Estimates from a network trained on simulations for possibly hypothetical materials (not first-principles results)

Formula & Functional & Remark & Estimated Tauc band gap [eV] \\
\hline
a-Si0.77Zr0.15La0.08O1.96 & ML-r²SCAN with HSE06's shift & a learned potential made the glass; this method failed a lab check & 6.06 \\
a-La0.77Hf0.15Mg0.08O1.535 & ML-r²SCAN with HSE06's shift & a learned potential made the glass; this method failed a lab check & 5.06 \\
a-Hf0.54Si0.46OxNy (N/(N+O) = 0.41) & ML-r²SCAN with HSE06's shift & a learned potential made the glass; this method failed a lab check & 3.93 \\
amorphous Ge5Se72Te23 & ML-r²SCAN with HSE06's shift & a learned potential made the glass; this method failed a lab check & 1.03 \\
a-Al83Se17 & ML-r²SCAN with HSE06's shift & a learned potential made the glass; this method failed a lab check & 1.99 \\
a-Ge14Si9Te77 & ML-r²SCAN with HSE06's shift & a learned potential made the glass; this method failed a lab check & 0.68 \\
a-Si0.46Sr0.36La0.18OxNy (N/(N+O) = 0.34) & ML-r²SCAN with HSE06's shift & a learned potential made the glass; this method failed a lab check & 4.09 \\
a-B0.44Si0.42Ge0.14O1.78 & ML-r²SCAN with HSE06's shift & a learned potential made the glass; this method failed a lab check & 6.62 \\
amorphous Ge37P10Ga6Se47 & ML-r²SCAN with HSE06's shift & a learned potential made the glass; this method failed a lab check & 0.93 \\
a-W0.52La0.33Hf0.15O2.355 & ML-r²SCAN with HSE06's shift & a learned potential made the glass; this method failed a lab check & 4.39 \\
a-Hf0.78Ba0.14B0.08OxNy (N/(N+O) = 0.49) & ML-r²SCAN with HSE06's shift & a learned potential made the glass; this method failed a lab check & 3.27 \\
a-In0.67Zn0.21W0.12O1.575 & ML-r²SCAN with HSE06's shift & a learned potential made the glass; this method failed a lab check & 2.81 \\
a-Hf0.74Te0.26O2 & ML-r²SCAN with HSE06's shift & a learned potential made the glass; this method failed a lab check & 4.15 \\
amorphous Si55B23Al22 oxynitride with 19% N & ML-r²SCAN with HSE06's shift & a learned potential made the glass; this method failed a lab check & 5.90 \\
a-Y0.84B0.16O1.5 & ML-r²SCAN with HSE06's shift & a learned potential made the glass; this method failed a lab check & 5.44 \\
amorphous Ba44Zn23Co19In14 oxide & ML-r²SCAN with HSE06's shift & a learned potential made the glass; this method failed a lab check & 3.35 \\
amorphous Al96Si4 oxynitride with 28% N & ML-r²SCAN with HSE06's shift & a learned potential made the glass; this method failed a lab check & 4.66 \\
amorphous Sc57La24Hf19 oxide & ML-r²SCAN with HSE06's shift & a learned potential made the glass; this method failed a lab check & 5.38 \\
a-In0.66Al0.34OxNy (N/(N+O) = 0.5) & ML-r²SCAN with HSE06's shift & a learned potential made the glass; this method failed a lab check & 2.05 \\
a-Nb0.8Ge0.2 & ML-r²SCAN with HSE06's shift & a learned potential made the glass; this method failed a lab check & 2.82 \\
a-Zr0.57Si0.24Nb0.19O2.095 & ML-r²SCAN with HSE06's shift & a learned potential made the glass; this method failed a lab check & 4.58 \\
a-Hf0.56Zr0.33Al0.11O1.945 & ML-r²SCAN with HSE06's shift & a learned potential made the glass; this method failed a lab check & 5.30 \\
a-Hf0.5Ti0.2Zr0.21La0.09O1.955 & ML-r²SCAN with HSE06's shift & a learned potential made the glass; this method failed a lab check & 4.43 \\
amorphous As66B20Al14 oxynitride with 38% N & ML-r²SCAN with HSE06's shift & a learned potential made the glass; this method failed a lab check & 3.61 \\
a-Ta0.61Si0.21Zr0.18O2.305 & ML-r²SCAN with HSE06's shift & a learned potential made the glass; this method failed a lab check & 4.86 \\
a-Si0.96Zr0.04OxNy (N/(N+O) = 0.54) & ML-r²SCAN with HSE06's shift & a learned potential made the glass; this method failed a lab check & 4.07 \\
a-Hf0.52Ti0.33Mg0.15O1.85 & ML-r²SCAN with HSE06's shift & a learned potential made the glass; this method failed a lab check & 4.32 \\
amorphous La68Hf26Si6 oxide & ML-r²SCAN with HSE06's shift & a learned potential made the glass; this method failed a lab check & 5.30 \\
amorphous In62Sn8S30 & ML-r²SCAN with HSE06's shift & a learned potential made the glass; this method failed a lab check & 0.40 \\
a-Si0.51La0.37B0.12O1.755 & ML-r²SCAN with HSE06's shift & a learned potential made the glass; this method failed a lab check & 6.45 \\
a-Hf0.53Si0.26Zr0.14Ti0.07O2 & ML-r²SCAN with HSE06's shift & a learned potential made the glass; this method failed a lab check & 4.60 \\
a-Ag7S26Te67 & ML-r²SCAN with HSE06's shift & a learned potential made the glass; this method failed a lab check & 0.45 \\